TlHVO3 [P2_1/c] | ML-r2SCAN meta-GGA | static dielectric constant 16
Ni5GeO4(LaO3)2 [Pmc21], neutral O vacancy, O-rich | ML-r2SCAN+U | formation energy 3.6 eV
WNb2Ba4O12 [R-3m] | ML-r2SCAN meta-GGA | shear modulus 60 GPa
Mg4In2N [I41/amd] | ML-r2SCAN meta-GGA | resistivity at 300 K 13 μΩ cm
Y2C deposited on AlAs (001) | ML-r2SCAN with HSE06 band edges (remark: this method failed a lab check) | electron barrier 0.4 eV
KRa2VO5 [I4/mcm] | ML-HSE06 hybrid DFT | predicted band gap 3.0 eV
amorphous Sb28Te72 | an ML model of a learned potential | density 6.1 g/cm³
amorphous Bi52W24Ta14Nb10 oxide | ML-r2SCAN+rVV10 (remark: a learned potential made the glass) | density 7.4 g/cm³
Ir (110)–1L TiS3 interface | ML-r2SCAN+rVV10 | unrelaxed work of separation 3.1 J/m²
PbGeO3/BaSn0.5Ti0.5O3 on NaNbO3(001) | an ML model of a dielectric-dependent hybrid + SOC (remark: this method failed a lab check) | electron barrier from the first layer into the second 3.1 eV
AlCsTe3 [P2_1/c], F atom occupying a Te lattice site | ML-r2SCAN with HSE06 band edges (remark: further charges may be stable) | transition level above valence band (+1/0) 0.8 eV
PtPb4 deposited on GaN (0001) | ML-r2SCAN meta-GGA | interface energy 1.5 J/m²
Ra2Ca2TiAs2P2 [P42/nmc], (212) surface | ML-RPBE | adsorption energy of C by RPBE 3.6 eV
Cr5LiC9Se8 [C2/m] | ML-r2SCAN meta-GGA | predicted band gap 0.0 eV
MoSi2O7 [I2_12_12_1], neutral O monovacancy, O-rich | ML-r2SCAN+rVV10 | formation energy 3.8 eV
Pd2TiMgSb2 [I-42d] | ML-r2SCAN meta-GGA | static dielectric constant 26
RuHf2Si2 [Immm] | ML-r2SCAN meta-GGA | predicted band gap 0.0 eV
ordered Mg0.5Zn0.5Te [I-42d], Zn antisite on the Mg site, defect formation energy minimized over growth conditions | ML-r2SCAN+rVV10 with HSE06 band edges (remark: further charges may be stable) | formation energy with Fermi level in mid gap 0.0 eV
Pbam Y4C5(110) on P-3m1 ZrSe2(0001) | ML-r2SCAN+rVV10 (remark: this method failed a lab check) | work of separation 1.2 J/m²
MgAg (111) on YSF (10-10) | ML-r2SCAN+rVV10 with HSE06 band edges (remark: this method failed a lab check) | electron barrier 0.3 eV
Lu2SrO4 [Pnma] | ML-r2SCANh | electronic permittivity 3.8
Ti3GeN2 [P63/mmc] | ML-GGA-PBEsol | resistivity at 300 K 37 μΩ cm
LaCo [Immm] | ML-r2SCAN, from the Fermi surface | mean plasma frequency 2.5 eV
ZrMo2 deposited on β-Ga2O3 (100) | ML-r2SCAN with HSE06 band edges (remark: this method failed a lab check) | electron barrier 0.2 eV